| compound | space group | case | method | remark | result |
|---|---|---|---|---|---|
| ZnAgIn₂F₆ | I4/m | - | ML-r2SCAN | - | plasma energy ħω_p 2.33 eV |
| CrSc₃O₆ | R3̄ | interstitial O (Oᵢ) diffusion, ion charge: 2, path: the easiest | ML-r2SCAN on a learned potential's paths | - | diffusion barrier 1.05 eV |
| titanium (101̄0) contact to gallium(II) sulfide monolayer | - | - | ML-r2SCAN+rVV10 with HSE06 band edges | this method failed a lab check | Schottky barrier height for electrons 1.75 eV |
| CaTi₂O₁₀P₂ | Fdd2 | - | ML-r2SCAN+U and HSE06 | - | ε(0) 18.9 |